Estimated by a model fitted to DFT

1. SiC (space group P63mc), vacancy-assisted I on C sites (with V_C), q = -1, 4H: surrogate r2SCAN migration barrier 4.54 eV
2. monoclinic HfO2, complex of B at a Hf site and a Sc_Hf substitution: surrogate HSE06 (remark: shallow levels aren't counted) (-2/-3) level measured from the valence band maximum 5.4 eV